| Formula | Space group | System | Theory | Remark | Result |
|---|---|---|---|---|---|
| Hf$_{0.8}$Sm$_{0.2}$O$_{1.63}$N$_{0.18}$ gate dielectric on InGaAs$_{2}$ | - | - | ML-r2SCAN with hybrid band edges | a learned potential made the glass; this method failed a lab check; 4f levels left out | conduction band offset of Hf$_{0.8}$Sm$_{0.2}$O$_{1.63}$N$_{0.18}$ with respect to InGaAs$_{2}$ 2.64 eV |
| Cu2 Pd1 Ti2 | #129 | (110) surface | ML-r2SCAN | - | work function 4.41 eV |
| GaSnSbO6 | P-31c | - | ML-r2SCAN+U | - | formation energy per atom -1.85 eV/atom |
| As1 Bi2 O12 Rb3 V2 | #15 | (021) surface | ML-PBEsol | - | E$_{surf}$ 0.38 J m⁻² |
| Li(110) on molybdenum disilicide-type MoSi$_{2}$(001) | - | - | ML-r2SCAN+rVV10 | this method failed a lab check | work of separation (WoS) 2.32 J m⁻² |
| Ge | #194 | C on a lattice site, growth conditions giving the lowest defect formation energy | ML-r2SCAN with HSE06 band edges | further charges may be stable | midgap formation energy 2.46 eV |
| amorphous Ge$_{9}$Si$_{13}$Sb$_{26}$Se$_{52}$ | - | - | ML-r2SCAN+D3 | a learned potential made the glass | E$_{form}$ -0.19 eV/atom |
| Be3 Bi4 Hg9 S2 Te16 | #1 | - | ML-HSE06 | - | high-frequency dielectric constant ε$_{∞}$ 11.3 |
| O-terminated diamond(110) with a Cr$_{3}$Ge overlayer | - | - | ML-r2SCAN with HSE06 band edges | this method failed a lab check | E$_{c}$ − E$_{F}$ at the interface 3.04 eV |
| Cs4Ge2TeSe7 | Pnnm | - | ML-r2SCAN and r2SCAN+rVV10 | - | static dielectric constant 8.2 |
| CsLiPo2O2Cl4 | C2/c | (010) surface | ML-r2SCAN | - | IP 5.83 eV |
| N1 Ta3 | #194 | (20-21) surface | ML-r2SCAN | - | E$_{surf}$ 2.61 J m⁻² |
| crystalline OsTc on amorphous HfSiO4 | - | - | ML-r2SCAN | a learned potential made the glass | unrelaxed W$_{sep}$ 1.17 J m⁻² |
| Th5As4Se | C2/m | - | ML-r2SCAN+rVV10 | - | modulus of elasticity in shear 48.7 GPa |
| Na8 O18 Pb1 Si6 | #166 | - | ML-r2SCAN | - | B$_{0}$ 90 GPa |
| La1 Pd5 Sb1 | #148 | (40-41) surface | ML-r2SCAN | - | work function 3.96 eV |